Machine-learning estimates, not calculations

Calculations on YPt2 (111)/Ti (0001) with ML-estimated r2SCAN+rVV10 yield a work of interfacial separation of 4.83 J/m^2. Calculations on CaCrO4 (110)/KCl (100) with ML-estimated r2SCAN+rVV10 yield a work of interfacial separation of 0.28 J/m^2. Calculations on Im-3m V(100) on Fd-3m PrPt2(111) with ML-estimated r2SCAN+rVV10 yield a work of interfacial separation of 3.54 J/m^2. With ML-estimated r2SCAN+rVV10, we obtain for P21/m MoTe2(001) on P63/mmc Hf2S(10-12) a work of interfacial separation of 1.84 J/m^2.